MgY2Rh5 [I4/m] by ML-r2SCAN → unscreened plasma energy of free electrons 3.15 eV